Machine-learning estimates, not calculations

ML-estimated HSE06 hybrid DFT run on wurtzite GaN (space group P6₃mc), B–Mn complex (B_Ga–Mnᵢ) (remark: shallow levels aren't counted) finished: (2+/1+) level relative to the valence band maximum = 1.51 eV
surrogate HSE06 hybrid DFT run on monoclinic Ga₂O₃, In–Fe complex (In_Ga–Feᵢ) (remark: shallow levels aren't counted) finished: (1+/0) level relative to the valence band maximum = 3.69 eV
estimated HSE06 hybrid DFT run on α-Al2O3 (space group R-3c), La on Al's site next to Mo on Al's site (remark: shallow levels aren't counted) finished: (0/1-) level relative to the valence band maximum = 6.15 eV
estimated HSE06 hybrid DFT run on h-BN (space group P63/mmc), interstitial Co next to interstitial Ni (remark: shallow levels aren't counted) finished: (3+/2+) level relative to the valence band maximum = 0.51 eV
ML-estimated HSE06 hybrid DFT run on zincite (ZnO), Nb–Li complex (Nb_Zn–Liᵢ) (remark: shallow levels aren't counted) finished: (2+/1+) level relative to the valence band maximum = 2.51 eV
ML-estimated HSE06 hybrid DFT run on monoclinic ZrO2 (space group P21/c), Ca on Zr's site next to P on O's site (remark: shallow levels aren't counted) finished: (1+/0) level relative to the valence band maximum = 2.98 eV
estimated HSE06 hybrid DFT run on cubic Y2O3 (space group Ia-3), Li on Y's site next to interstitial N (remark: shallow levels aren't counted) finished: (3-/4-) level relative to the valence band maximum = 4.93 eV
ML-predicted HSE06 hybrid DFT run on α-quartz SiO₂, N–Nb complex (NO–NbSi) (remark: shallow levels aren't counted) finished: (1+/0) level relative to the valence band maximum = 1.72 eV
ML-HSE06 hybrid DFT run on monoclinic HfO2 (space group P21/c), La on Hf's site next to interstitial N (remark: shallow levels aren't counted) finished: (1-/2-) level relative to the valence band maximum = 2.87 eV
ML-HSE06 hybrid DFT run on alpha-SnO (space group P4/nmm), B–Ta complex (BSn–TaSn) (remark: shallow levels aren't counted) finished: (2+/1+) level relative to the valence band maximum = 0.17 eV
estimated HSE06 hybrid DFT run on wurtzite AlN (space group P6₃mc), Ga–Ta complex (GaAl–TaAl) (remark: shallow levels aren't counted) finished: (1+/0) level relative to the valence band maximum = 4.34 eV
ML-estimated HSE06 hybrid DFT run on 3C-SiC (space group F-43m), S on C's site next to interstitial H (remark: shallow levels aren't counted) finished: (3+/1+) level relative to the valence band maximum = 0.58 eV